Machine-learning estimates, not calculations

* Cr(110) [Im-3m] grown on AlInAs<sub>2</sub>(112) [P-4m2] [zincblende (110)]: surrogate r2SCAN+rVV10 (remark: this method failed a lab check: work of separation) work of separation 2.37 J m⁻²
* TaGe<sub>2</sub>(0001) [P6<sub>2</sub>22] grown on Ti<sub>3</sub>InN(110) [Pm-3m]: surrogate r2SCAN+rVV10 work of separation 3.85 J m⁻²
* Pnma ZrGe(010) on I4/mmm K2HgO2(110): surrogate r2SCAN+rVV10 (remark: this method failed a lab check: work of separation) work of separation 1.92 J m⁻²
* Fm-3m Co(100) on Pnma MoGe2(100): surrogate r2SCAN+rVV10 work of separation 3.35 J m⁻²
* K<sub>2</sub>PtS<sub>2</sub>(011) [Immm] grown on CaZrO<sub>3</sub>(010) [Pnma]: surrogate r2SCAN+rVV10 work of separation 0.51 J m⁻²
* YPt<sub>3</sub>(100) [Pm-3m] grown on CaWO<sub>4</sub>(001) [I4<sub>1</sub>/a]: surrogate r2SCAN+rVV10 (remark: this method failed a lab check: work of separation) work of separation 1.07 J m⁻²
* Mg(0001) on top of Si-terminated RuSi(111): surrogate r2SCAN+rVV10 (remark: this method has passed no lab check, and failed one on pairs that react) work of separation 2.09 J m⁻²
* Pnma SrNbO3(010) on P-6m2 MoP(10-10): surrogate r2SCAN+rVV10 work of separation 2.02 J m⁻²
* Ni<sub>3</sub>Sn<sub>4</sub>(001) [C2/m] grown on LaRh<sub>2</sub>(100) [Fd-3m]: surrogate r2SCAN+rVV10 work of separation 2.7 J m⁻²
* NiSb<sub>2</sub>(010) [Pnnm] grown on La<sub>2</sub>Sn<sub>2</sub>O<sub>7</sub>(100) [Fd-3m]: surrogate r2SCAN+rVV10 (remark: this method failed a lab check: work of separation) work of separation 0.76 J m⁻²
* LiPd(0001) [P-6m2] grown on Bi<sub>2</sub>Ru<sub>2</sub>O<sub>7</sub>(111) [Fd-3m]: surrogate r2SCAN+rVV10 work of separation 3.74 J m⁻²
* LuMg(100) [Pm-3m] grown on C(100) [Fd-3m]: surrogate r2SCAN+rVV10 (remark: this method failed a lab check: work of separation) work of separation 5.27 J m⁻²
* FePt(001) [P4/mmm] grown on NiS(02-21) [R3m]: surrogate r2SCAN+rVV10 work of separation 3.4 J m⁻²
* Co<sub>3</sub>O<sub>4</sub>(100) [Fd-3m] grown on ZnGa<sub>2</sub>O<sub>4</sub>(100) [Fd-3m]: surrogate r2SCAN+rVV10 work of separation 4.69 J m⁻²
* In(101) on SnO(001) (litharge structure): surrogate r2SCAN+rVV10 (remark: this method failed a lab check: a work of adhesion's change between two substrates) work of separation 0.36 J m⁻²
* Fm-3m Ir(111) on R-3m CaCN2(01-12): surrogate r2SCAN+rVV10 (remark: this method failed a lab check: work of separation) work of separation 1.1 J m⁻²
* LuPO<sub>4</sub>(110) [I4<sub>1</sub>/amd] grown on CuBr(110) [F-43m]: surrogate r2SCAN+rVV10 work of separation 0.17 J m⁻²
* Pnma MoGe2(001) on I4/mcm TiSb2(101): surrogate r2SCAN+rVV10 work of separation 2.25 J m⁻²
* Cmcm SrSn(001) on Pnma TiB(210): surrogate r2SCAN+rVV10 work of separation 1.65 J m⁻²
* ZnSe(111)B [F-43m] grown on Ba<sub>2</sub>NF(01-12) [R-3m]: surrogate r2SCAN+rVV10 work of separation 1.49 J m⁻²
* NiS(11-20) [R3m] grown on NbB(001) [Cmcm]: surrogate r2SCAN+rVV10 work of separation 2.94 J m⁻²
* Fm-3m Cu(100) on I4/mcm Co2B(110): surrogate r2SCAN+rVV10 work of separation 3.74 J m⁻²
* HfMo<sub>2</sub>(100) [Fd-3m] grown on Cu<sub>3</sub>NbS<sub>4</sub>(100) [P-43m]: surrogate r2SCAN+rVV10 (remark: this method failed a lab check: work of separation) work of separation 2.84 J m⁻²
* CoSi<sub>2</sub>(111) [Fm-3m] grown on Bi(01-12) [R-3m]: surrogate r2SCAN+rVV10 work of separation 1.46 J m⁻²